At the ML-r2SCAN with HSE06's shift level, a-(ZrO2)0.837(Nb2O5)0.122(Al2O3)0.041 (remark: a learned potential made the glass; this method failed a lab check) shows an estimated Tauc gap of 4.47 eV.
At the ML-r2SCAN with HSE06's shift level, amorphous As56B30P14 oxide (remark: a learned potential made the glass; this method failed a lab check) shows an estimated Tauc gap of 5.05 eV.
At the ML-r2SCAN with HSE06's shift level, a-Al0.63Y0.37O0.46N0.69 (remark: a learned potential made the glass; this method failed a lab check) shows an estimated Tauc gap of 3.73 eV.
According to ML-r2SCAN with HSE06's shift, amorphous Pb52La40Hf8 oxide (remark: a learned potential made the glass; this method failed a lab check) has an estimated Tauc gap of 2.73 eV.
According to ML-r2SCAN with HSE06's shift, a-Sb31Te31S38 (at.%) (remark: a learned potential made the glass; this method failed a lab check) has an estimated Tauc gap of 0.91 eV.
At the ML-r2SCAN with HSE06's shift level, amorphous Sb69W13Se18 (remark: a learned potential made the glass; this method failed a lab check) shows an estimated Tauc gap of 0.52 eV.
According to ML-r2SCAN with HSE06's shift, amorphous Ge41Sb20Te39 (remark: a learned potential made the glass; this method failed a lab check) has an estimated Tauc gap of 0.34 eV.
At the ML-r2SCAN with HSE06's shift level, a-(WO3)0.56(TeO2)0.27(GeO2)0.17 (remark: a learned potential made the glass; this method failed a lab check) shows an estimated Tauc gap of 3.87 eV.
According to ML-r2SCAN with HSE06's shift, a-As21Te27Se52 (at.%) (remark: a learned potential made the glass; this method failed a lab check) has an estimated Tauc gap of 1.06 eV.
According to ML-r2SCAN with HSE06's shift, a-(Nb2O5)0.75(Al2O3)0.25 (remark: a learned potential made the glass; this method failed a lab check) has an estimated Tauc gap of 4.26 eV.
At the ML-r2SCAN with HSE06's shift level, a-(TiO2)0.514(HfO2)0.343(Ga2O3)0.143 (remark: a learned potential made the glass; this method failed a lab check) shows an estimated Tauc gap of 4.23 eV.
At the ML-r2SCAN with HSE06's shift level, a-(Al2O3)0.493(SiO2)0.373(TiO2)0.134 (remark: a learned potential made the glass; this method failed a lab check) shows an estimated Tauc gap of 4.38 eV.
At the ML-r2SCAN with HSE06's shift level, a-B2O3–Al2O3 (90 mol% B2O3, 10 mol% Al2O3) (remark: a learned potential made the glass; this method failed a lab check) shows an estimated Tauc gap of 7.79 eV.
According to ML-r2SCAN with HSE06's shift, amorphous Al66Zr13Si11Hf10 oxynitride with 9% N (remark: a learned potential made the glass; this method failed a lab check) has an estimated Tauc gap of 4.92 eV.
According to ML-r2SCAN with HSE06's shift, a-Nb0.96Si0.04O1.57N0.61 (remark: a learned potential made the glass; this method failed a lab check) has an estimated Tauc gap of 3.22 eV.
At the ML-r2SCAN with HSE06's shift level, amorphous As34Sb32Te16Se18 (remark: a learned potential made the glass; this method failed a lab check) shows an estimated Tauc gap of 0.60 eV.